Estimates for ideal, clean interfaces

Compound & Functional & Remark & Result \\
\hline
I4/mcm TiSb2(101) on P-62m Pt2Ge(10-10) & surrogate r2SCAN+rVV10 & - & interface separation energy 2.48 J/m² \\
P2$_1$/m Nb$_2$Se$_3$(10-1) on Cmcm ZrSi$_2$(010) & surrogate r2SCAN+rVV10 & - & interface separation energy 1.78 J/m² \\
I4/mcm Ni$_2$B(101) on C2/c LaNbO$_4$(22-1) & surrogate r2SCAN+rVV10 & this method failed a lab check: work of separation & interface separation energy 1.34 J/m² \\
I4$_1$md NbP(001) on P6$_3$/mmc NiAs(10-11) & surrogate r2SCAN+rVV10 & - & interface separation energy 3.72 J/m² \\
Pnma Ni$_2$Ge(001) on Pm-3m YZn(100) & surrogate r2SCAN+rVV10 & - & interface separation energy 3.55 J/m² \\
P6$_4$22 TaSi$_2$(10-11) on P-31m Ta$_2$N(10-10) & surrogate r2SCAN+rVV10 & - & interface separation energy 3.73 J/m² \\
F-43m SiC(100) on Fm-3m SnF$_3$(100) & surrogate r2SCAN+rVV10 & - & interface separation energy 3.39 J/m² \\
Ag(111)/YAlO$_3$(010) (orthorhombic perovskite type) interface & surrogate r2SCAN+rVV10 & this method failed a lab check: a work of adhesion's change between two substrates & work of interfacial separation per unit area 1.4 J/m² \\